Calculated results with some random noise added

Compound, Symmetry, System, Method, Remark, (1+/1-) thermodynamic transition level above the valence band edge [eV]
4H-CSi, P6₃mc, nitrogen interstitial adjacent to a silicon antisite on the carbon site, approximate HSE06, Si_C–N_i can rearrange into a lower defect, 1.93